{"formula": "BaZn2Ga2", "sg": "P4/nmm", "xc": "ML-r2SCAN", "ε_2^inter(0.75 eV)": 29.4}
{"formula": "RhMo2B2", "sg": "P4/mbm", "xc": "ML-r2SCAN", "rms electron group velocity at E_F [×10⁵ m/s]": 3.75}